Machine-learning estimates, not calculations

Ta2C(0001) covered by B13C2(01-15) / ML-predicted r2SCAN+rVV10 / work of separation: 4.7 J/m²